Values estimated by a neural network for real and hypothetical materials (not first-principles results):

Hf(TeO3)2 (P21/c), (010) surface
functional: ML-RPBE
RPBE ΔE<sub>ads</sub>(*H): 0.78 eV

Y2InCu2Al5 (P3m1), (01-11) surface
functional: ML-DFT-r2SCAN
hydrogen adsorption energy calculated with the r²SCAN functional: -0.58 eV